Surrogate-model predictions for real and hypothetical materials (not calculations):

We ran ML-DFT-r2SCAN on Mn2Se2SiTe2Zn (space group Fmm2) and found that its shear modulus is 18.3 GPa.